At the ML-DFT-r2SCAN level, Mg2Sn (Fm-3m, no. 225) (for T = 300 K) shows a κ_L (isotopically pure) of 8.7 W/m·K.

At the ML-DFT-r2SCAN level, LiTa3O8 (Pmma) (at 300 K) shows a κ_L (isotopically pure) of 4.6 W/m·K.

According to ML-r2SCAN+U, Ba3Bi2Mo3As2O20 (I41/amd, no. 141) (for T = 300 K) has a κ_L (isotopically pure) of 1.00 W/m·K.

At the ML-r2SCAN+rVV10 level, Sr2Ca2SbPO (I4mm, no. 107) (for T = 300 K) shows a κ_L (isotopically pure) of 3.6 W/m·K.

At the ML-DFT-r2SCAN level, ordered CdTe0.75S0.25 (I-42m, no. 121) shows an average lattice thermal conductivity κ_L at 300 K without isotope scattering (Boltzmann transport equation, r2SCAN) of 3.8 W/m·K.

According to ML-DFT-r2SCAN, Ce3TiAt3Se3O11 (C2/m, no. 12) (for T = 300 K) has a κ_L (isotopically pure) of 1.47 W/m·K.

According to ML-DFT-r2SCAN, Sb2Cu2S7 (C2/c) (at 300 K) has a κ_L (isotopically pure) of 1.28 W/m·K.

According to ML-DFT-r2SCAN, K4Mg3ZnAs4 (P-42m, no. 111) (for T = 300 K) has a κ_L (isotopically pure) of 2.49 W/m·K.

According to ML-r2SCAN+rVV10, CrGeS4 (P-1, no. 2) (temperature: 300) has an average lattice thermal conductivity κ_L at 300 K without isotope scattering (Boltzmann transport equation, r2SCAN) of 8.1 W/m·K.

According to ML-DFT-r2SCAN, CdGe3SbF13 (P21/c, no. 14) (for T = 300 K) has a κ_L (isotopically pure) of 0.65 W/m·K.

According to ML-DFT-r2SCAN, TiGeO4 (P-31m, no. 162) (temperature: 300) has an average lattice thermal conductivity κ_L at 300 K without isotope scattering (Boltzmann transport equation, r2SCAN) of 12.1 W/m·K.

According to ML-r2SCAN+rVV10, TlCu3S3 (Pnnm, no. 58) (temperature: 300) has an average lattice thermal conductivity κ_L at 300 K without isotope scattering (Boltzmann transport equation, r2SCAN) of 0.70 W/m·K.

At the ML-r2SCAN+rVV10 level, Na6V2SnSe9S (P-1, no. 2) (for T = 300 K) shows a κ_L (isotopically pure) of 0.44 W/m·K.

According to ML-r2SCAN+rVV10, Cs2HfTe3 (Cmc21, no. 36) (temperature: 300) has an average lattice thermal conductivity κ_L at 300 K without isotope scattering (Boltzmann transport equation, r2SCAN) of 0.313 W/m·K.

According to ML-DFT-r2SCAN, Nd2O3 (Ia-3, no. 206) (for T = 300 K) has a κ_L (isotopically pure) of 9.8 W/m·K.

At the ML-DFT-r2SCAN level, InGa2P3 (Cmc21) (temperature: 300) shows an average lattice thermal conductivity κ_L at 300 K without isotope scattering (Boltzmann transport equation, r2SCAN) of 50 W/m·K.